Predictions of a model fitted to DFT for known or invented materials (not first-principles results):

Task: estimate the ML-DFT (r2SCAN) result for TiIr2Ga (R-3m).
Answer: absorption of a small sphere in water (700 to 1350 nm) 3.51 μm²/μm³

Q: What does ML-DFT (r2SCAN) give for HfZr2NiSn2Al3 (Amm2)?
A: The absorption of a small sphere in water (700 to 1350 nm) is 4.63 μm²/μm³.

Q: What does ML-DFT (r2SCAN) give for Ba2Sr3Zn2Pt2 (P3m1)?
A: The absorption of a small sphere in water (700 to 1350 nm) is 7.94 μm²/μm³.

Task: estimate the ML-DFT (r2SCAN) result for La2ScNi9 (R-3m).
Answer: absorption of a small sphere in water (700 to 1350 nm) 3.86 μm²/μm³

Q: What does ML-DFT (r2SCAN) give for Y3RhIr2InZr2 (Amm2)?
A: The absorption of a small sphere in water (700 to 1350 nm) is 6.08 μm²/μm³.

Task: estimate the ML-DFT (r2SCAN) result for PdLaMg4Sn2 (Amm2).
Answer: absorption of a small sphere in water (700 to 1350 nm) 4.18 μm²/μm³

Task: estimate the ML-DFT (r2SCAN) result for RhPdMn (P3m1).
Answer: absorption of a small sphere in water (700 to 1350 nm) 3.46 μm²/μm³

Q: What does ML-r2SCAN+rVV10 give for TaCaRh2Ge2 (Ama2)?
A: The absorption of a small sphere in water (700 to 1350 nm) is 4.81 μm²/μm³.